According to ML-r2SCAN, TaV2In3Sn8 (space group No. 194) has a width of the hyperbolic frequency range of 0.000 eV. At the ML-r2SCAN+rVV10 level, the (001) surface of Tl4Ta2O11 (space group P-1) shows a predicted surface electronic gap of 1.04 eV. At the ML-r2SCAN level, Si4PSe3 (space group I4/mmm) shows a bulk modulus divided by modulus of rigidity of 1.92. According to ML-r2SCAN shifted to the HSE06 gap, SrTi5O11 (space group P-4) has an ideal solar cell efficiency η (thickness L = 0.5 μm, direct absorption) of 0.1 %. At the ML-DD-r2SCANH level, Li3AuN2 (space group No. 136) shows an offset of the lowest direct gap above the band gap computed with DD-r²SCANH of 0.132 eV. At the ML-r2SCAN+rVV10 shifted to the HSE06 gap level, C6H17Cl3GeO2P2 (space group P-1) shows a predicted E_onset − E_g of 0.058 eV. According to ML-r2SCAN, Sr5(AsO4)3Cl (space group No. 176) has a calculated density of 4.46 g/cc. At the ML-r2SCAN level, Y24Al7ReO48 (space group No. 1) shows a maximum on-site magnetic moment of 0.94 μ_B. According to ML-r2SCAN, Ba4IrAg2 (space group C2/m) has an ε′(633 nm) of 0.3. At the ML-r2SCAN+rVV10 shifted to the HSE06 gap level, Ba2PI (space group No. 166) shows a direct optical absorption onset E_onset at 1 μm⁻¹ of 1.97 eV. According to ML-r2SCAN, glassy Fe0.75Co0.1Al0.09B0.06 (remark: a learned potential made the glass) has an average CN of 12.5. According to ML-r2SCAN+rVV10, ZnIn2SnP4 (space group No. 121) has a cohesive energy of the solid of 3.37 eV per atom.